Sr2NF (space group Fd-3m), Rb on Sr's site, in the growth that favours it most by ML-r²SCAN with HSE06 band edges (remark: further charges may be stable) => formation energy with Fermi level in mid gap 1.28 eV
non-crystalline Fe0.65Al0.15Si0.07B0.13 by ML-r2SCAN (remark: a learned potential made the glass) => density 6.39 g/cm³
SrC6Br (space group P-6m2) by ML-r2SCAN => estimated band gap 0.00 eV
In/β-Ga2O3(001) interface by ML-r2SCAN => interface energy 0.92 J/m²
C36H34N4O4 (space group P-1) by ML-HSE06 => estimated band gap 2.99 eV
Zr11As3C7Se (space group P-1) by ML-r²SCAN, quasi-harmonic to first order => mean linear thermal expansion at 300 K by r2SCAN 7.0 10⁻⁶/K
PdBaAl2 (space group P4/mmm) by ML-r2SCAN => shear modulus 27.0 GPa
strontium magnesium silicide (Sr3Mg4Si4) (space group Immm) by ML-r2SCAN => bulk modulus 51.1 GPa